The ML-estimated melting point of fluorine is roughly 63.2 K.

Keep in mind that the ML-estimated melting temperature T_m of Li$_8$TiO$_6$ is 1300 K.